# Learned estimates of DFT results for materials that may not exist (not calculations)

| Compound | Space group | Functional | Linear spin-splitting coefficient of the conduction band [eV Å] |
|---|---|---|---|
| CaAlGaGe2 | Cc, monoclinic | ML-r2SCAN+SOC | 0.1190 |
| Ba7Zn4GeO13 | P21, monoclinic | ML-r2SCAN+SOC | 0.0595 |
| C2H8F5Zn2N | P21/c, monoclinic | ML-r2SCAN+SOC | 0.0000 |
| ZnAlF5 | C2/c | ML-r2SCAN+SOC | 0.0000 |
| LuAgP2S6 | P-31c, trigonal | ML-r2SCAN+SOC | 0.0000 |
| LiAgMgF4 | Imma, orthorhombic | ML-r2SCAN+SOC | 0.0000 |
| CaGeWO6 | P-31c, trigonal | ML-r2SCAN+SOC | 0.0000 |
| K3ZrIn3As2S11 | P-3, trigonal | ML-r2SCAN+SOC | 0.0000 |